A fitted model's guesses for materials that may not exist (not simulated directly)

| crystal | space group | case | functional | remark | result |
|---|---|---|---|---|---|
| barium tritelluride (BaTe3) | P-42_1m | H replacing Te, in the growth that favours it most | ML-r2SCAN+rVV10 with HSE06 band edges | further charges may be stable | formation energy with Fermi level in mid gap 1.94 eV |
| K3AgSn3Se8 | P4/nbm | interstitial F atom | an ML model of the study of a defect (r2SCAN+rVV10, against HSE06's band edges, with one trapped carrier's self-interaction removed) | further charges may be stable | defect's formation energy in mid-gap, under the growth that favours it 0.89 eV |